Estimates, from a fitted model

Columns: ML-estimated band gap [electron volts]; ML-estimated room-temperature thermal conductivity [W/(cm K)]; ML-estimated average volume per atom [Å³]; ML-estimated Hill shear modulus [GPa]
Zr₀.₈₁S₀.₀₂Se₁.₉₈: 1.03, 0.030, 24.5, 22.4
AlCdBr₄: 4.10, 0.0062, 32.8, 6.2
Ba₀.₀₄Ca₀.₉₆H₂CO₄: 7.02, 0.019, 10.31, 21.8
InGa₂As₃: 0.98, 0.09, 24.2, 38.3
La₄Si₃Se₆O₆: 3.04, 0.018, 20.1, 30.0
GaN₀.₉₃As₀.₀₇: 2.63, 0.42, 12.03, 109
K₂MgGeO₄: 5.19, 0.026, 15.49, 26.7
Na₂Ba₃(P₂O₇)₂: 6.57, 0.014, 14.87, 27.5